Estimates, from a fitted model

# ML-estimated work function [eV]; ML-estimated hardness H [gigapascals]; ML-estimated volume per atom [Å³]
LiEuP (P63/mmc) = 2.83 3.45 21.6
KAs2Ru2 = 1.47 4.03 20.9
Os0.96Rh0.04 = 5.18 5.8 14.03
ZrTe1.72Se0.28 = 5.11 1.38 29.0
Pr3P (P42/n) = 2.87 2.30 28.6
Fe15Gd3La = 3.44 5.2 15.52
Ca0.68Ce0.32B6 = 2.65 28.9 9.81
Yb8EuIn3 = 2.84 0.91 33.9
LaTeF = 4.59 3.38 23.8
Yb8Pb3 = 2.86 0.91 32.2
Hg2Kr = 3.95 0.51 27.5
hexagonal Hf0.7Zr0.3 (P6_3/mmc) = 3.90 2.12 22.6
Pd5C2 = 4.69 4.93 12.50
La0.4Sr0.6Cu6 = 3.28 4.54 15.40
Bi2Se2S = 5.32 1.19 27.6
Ti0.98Al0.02B0.91 = 3.95 25.1 10.85
Si7Mo8W5 = 4.55 12.2 14.26
CH5Ge2OBr3 = 4.74 1.08 18.13
tetragonal BaCoSeF (P4/nmm) = 3.54 2.70 20.3
GeH5CBr3N2 = 5.03 1.14 16.69
K2Pb3S4 = 3.83 0.80 29.8
Fe2Sb = 4.35 3.11 15.37
Ge5Se2S6 = 5.46 1.00 25.0
ZrS1.26Se0.74 = 5.30 2.18 23.6
Zn0.58Sn1.42C2 = 4.44 8.5 15.63
Ca2MnAs2 = 3.13 3.97 24.3
Ti2W3 = 4.12 6.7 16.06
GdAl3C3 = 3.37 11.8 12.74
Mn0.9Cd0.1PS3 = 5.43 2.22 21.0
SrInSF = 3.72 1.88 22.2
Be4S = 4.79 8.5 10.09
TiC0.9506O0.0294 = 4.34 31.1 10.50